Predictions of a model fitted to DFT for real and hypothetical materials (not simulated directly):

| crystal | theory | remark | electron barrier [eV] |
|---|---|---|---|
| ZrMo2/AlGaAs2(001) interface | ML-r2SCAN with HSE06 band edges | this method failed a lab check | 0.74 |
| ScAs/In2AsP(001) interface | ML-r2SCAN with HSE06 band edges | this method failed a lab check | 0.02 |
| Fe3Pt/BeTe(001) interface | ML-r2SCAN with HSE06 band edges | this method failed a lab check | 2.06 |
| TiPt8/InP(100) interface | ML-r2SCAN with HSE06 band edges | this method failed a lab check | 0.42 |